- ditantalum silicide (112)–silver(001) interface: ML-r2SCAN+rVV10 interface distance d_int 1.90 Å
- C8H20TlNO (space group P-1): ML-r2SCAN+rVV10 energy separation between the two lowest conduction bands 0.27 eV
- ZrCu9In2 (space group R-3m): ML-r²SCAN reflectance (λ = 650 nm) 67.9 %
- ScTiAl4 (space group F-43m): ML-r²SCAN CIELAB lightness 81.6